Machine-learning estimates, not calculations

baddeleyite-type HfO2, Re substituting for Hf in the first coordination shell of a single La atom replacing Hf by ML-HSE06 (remark: shallow levels aren't counted) → energy of the -2/-3 transition above the valence band top 5.26 eV